Estimates for ideal, clean interfaces

We ran ML-predicted r2SCAN+rVV10 on the ThNi2 (10-10)/HfTe3 (001) interface and found that its work of separation (WoS) is 2.08 J m⁻².
We ran ML-predicted r2SCAN+rVV10 on the ZrN (100)/HfB12 (100) interface and found that its work of separation (WoS) is 2.88 J m⁻².
When the SrPd5 (0001)/NbTe2 (20-1) interface is calculated with ML-predicted r2SCAN+rVV10, the work of separation (WoS) is 1.81 J m⁻².
When the Mo3Si (110)/ScAlN2 (110) [wurtzite (10-10)] interface is calculated with ML-predicted r2SCAN+rVV10 (remark: this method failed a lab check: work of separation), the work of separation (WoS) is 2.92 J m⁻².
When P63/mmc Lu(10-10) on P42/n Zr3Si(100) is calculated with ML-predicted r2SCAN+rVV10, the work of separation (WoS) is 3.08 J m⁻².
We ran ML-predicted r2SCAN+rVV10 on the HoRh (110)/CuInS2 (110) interface (remark: this method failed a lab check: work of separation) and found that its work of separation (WoS) is 2.04 J m⁻².
When P63/mmc Ru(0001) on Cmc21 Mg2PN3(100) is calculated with ML-predicted r2SCAN+rVV10 (remark: this method failed a lab check: work of separation), the work of separation (WoS) is 1.85 J m⁻².
We ran ML-predicted r2SCAN+rVV10 on the Mo3Te4 (01-12)/LiCoO2 (10-14) interface (remark: this method failed a lab check: work of separation) and found that its work of separation (WoS) is 0.41 J m⁻².
When the NbP (001)/OsAl2 (001) interface is calculated with ML-predicted r2SCAN+rVV10 (remark: this method failed a lab check: work of separation), the work of separation (WoS) is 3.63 J m⁻².
We ran ML-predicted r2SCAN+rVV10 on Rh (001) on a Bi2O3 (010) (bismite structure) substrate (remark: this method failed a lab check: a work of adhesion's change between two substrates) and found that its interfacial cleavage energy is 1.24 J m⁻².
When R-3m HgIn(01-12) on I4/mmm Pt2Si(101) is calculated with ML-predicted r2SCAN+rVV10, the work of separation (WoS) is 1.95 J m⁻².
When Pa-3 PdAs2(110) on Pbcn Rh2S3(001) is calculated with ML-predicted r2SCAN+rVV10 (remark: this method failed a lab check: work of separation), the work of separation (WoS) is 1.91 J m⁻².